| crystal | space group | system | functional | remark | ionization energy [eV] |
|---|---|---|---|---|---|
| Hg8H7NdO9 (011) | P-1 | from the bulk band edges | ML-r²SCAN+rVV10 | 4f levels left out | 5.93 |
| LaLiSe2 | Pbcm | (101) surface, from the bulk band edges | ML-r²SCAN+rVV10 | - | 5.33 |
| MgGeO3 | R-3 | (10-11) surface, from the bulk band edges | ML-r²SCAN | - | 8.69 |
| Nd2CeS5 (001) | Pnma | from the bulk band edges | ML-r²SCAN | 4f levels left out | 5.85 |
| CH8N3O4PS (110) | C2/c | from the bulk band edges | ML-HSE | - | 6.55 |
| SrGe2O5 (133) | Cmce | from the bulk band edges | ML-HSE | - | 7.89 |
| SrAlGeH | P3m1 | (10-10) surface, from the bulk band edges | ML-HSE | - | 3.65 |
| MgAs2N4 | R-3 | (02-21) surface, from the bulk band edges | ML-r²SCAN | - | 6.34 |
| Ra2PbVO6 | P21/c | (010) surface, from the bulk band edges | ML-HSE | - | 5.44 |
| ZnHg2S3 | Cmc21 | (021) surface, from the bulk band edges | ML-r²SCAN | - | 5.93 |
| Ga4Zr3O12 (110) | P4/nbm | from the bulk band edges | ML-HSE | - | 8.03 |
| BaZr2F10 (311) | C2/c | from the bulk band edges | ML-HSE | - | 10.86 |
| CuFeRh4Se8 (110) | F-43m | from the bulk band edges | ML-r²SCAN | - | 5.43 |
| AlAgO3 (110) | Pnma | from the bulk band edges | ML-HSE | - | 8.08 |
| cubic perovskite RbSrF3 (110) | - | from the bulk band edges | ML-HSE | - | 8.91 |
| DyFeO3 (210) | Pm-3m | from the bulk band edges | ML-r²SCAN+U | 4f levels left out | 5.53 |